Machine-learning estimates, not calculations

film of trigonal Sc₂C(0001) on cubic CuBr(110) | estimated r²SCAN+rVV10 (remark: this method failed a lab check: work of separation) | work of separation 2.17 J/m^2